## Mg3Se2S (I-4m2)
ML-DFT-HSE06 results
predicted bandgap energy: 3.80 eV

## HgAgSeF (P4/nmm)
ML-GW (G₀W₀@r2SCAN) results
predicted bandgap energy: 0.78 eV

## Rh3Fe(PO4)6 (R3)
ML-DFT-HSE06 results
predicted bandgap energy: 0.19 eV

## Rb3Y3Sc2GeO11 (C2/m)
ML-DFT-HSE06 results
predicted bandgap energy: 5.11 eV

## TaMn7Ni8Sb8 (F-43m)
ML-DFT-HSE06 results
predicted bandgap energy: 0.00 eV

## ZnSnSe2 (P21/c)
ML-DFT-HSE06 results
predicted bandgap energy: 1.75 eV

## NaLi2YBr6 (R3)
ML-DFT-HSE06 results
predicted bandgap energy: 5.56 eV

## PbBAsS4 (P21)
ML-DFT-HSE06 results
predicted bandgap energy: 2.72 eV

## MnNi5Ga2 (I4/mmm)
ML-DFT-HSE06 results
predicted bandgap energy: 0.00 eV

## C18H20N8NiO2 (P-1)
ML-DFT-HSE06 results
predicted bandgap energy: 3.72 eV

## Ca2InSbN4 (Pmn21)
ML-DFT-HSE06 results
predicted bandgap energy: 1.94 eV

## ordered SiSe1.5S0.5 (P21)
an ML model of an optimally tuned hybrid with spin-orbit coupling results
predicted bandgap energy: 4.08 eV

## Ag3GeGa20S32 (I-42m)
ML-DFT-HSE06 results
predicted bandgap energy: 0.27 eV

## ordered Cs0.5K0.5SbS2 (C2)
ML-DFT-HSE06 results
predicted bandgap energy: 2.44 eV

## YLuMo2WN8 (Pccn)
ML-DFT-HSE06 results
predicted bandgap energy: 2.68 eV

## Na2ZrSnO5 (P21/c)
ML-DFT-HSE06 results
predicted bandgap energy: 4.51 eV

## Fe3PbGe (R-3m)
ML-DFT-HSE06 results
predicted bandgap energy: 0.00 eV

## Ba2SiTe2Se2 (P21/m)
ML-G0W0 with spin-orbit coupling results
predicted bandgap energy: 2.76 eV

## Dy4GaSbS9 (Aea2)
ML-DFT-HSE06 results
remark: 4f levels left out
predicted bandgap energy: 3.12 eV

## Ca2ZnP2 (Ibam)
ML-DFT-HSE06 results
predicted bandgap energy: 1.46 eV

## Ba2HoGaS5 (Cmc21)
ML-DD-r2SCANH results
remark: 4f levels left out
predicted bandgap energy: 3.27 eV

## Fr2OsF6 (P-3m1)
ML-DFT-HSE06 results
predicted bandgap energy: 2.32 eV

## Na3Sc2TiSe6 (P-3m1)
ML-DFT-HSE06 results
predicted bandgap energy: 1.57 eV

## ordered Rb1.5K0.5PbO4 (P-3m1)
ML-DFT-HSE06 results
predicted bandgap energy: 2.98 eV

## MgNiO2 (I-42d)
ML-DD-r2SCANH with spin-orbit coupling results
predicted bandgap energy: 4.89 eV

## WTeSe (Pnnm)
ML-DFT-HSE06 results
predicted bandgap energy: 1.25 eV

## C8H16N2O3 (P-1)
ML-DFT-HSE06 results
predicted bandgap energy: 6.27 eV

## MnTl3V5F15 (P-3m1)
ML-DFT-HSE06 results
predicted bandgap energy: 2.49 eV

## Na15Nd3Mo8W4O48 (Cm)
ML-DFT-HSE06 results
remark: 4f levels left out
predicted bandgap energy: 5.46 eV

## Ti3Cu3N (Fd-3m)
ML-DFT-HSE06 results
predicted bandgap energy: 0.00 eV

## NaScO2 (R-3m)
ML-DD-r2SCANH results
predicted bandgap energy: 7.34 eV

## C6H4CdN6O8Pb2 (C2/c)
ML-DFT-HSE06 results
predicted bandgap energy: 5.09 eV